Surrogate-model predictions

Q: What does estimated HSE06 give for a nearest-neighbor pair of a Cr_i interstitial and a cobalt atom at an interstitial site in silicon?
A: The binding energy of the pair in charge state +2 is -0.09 eV.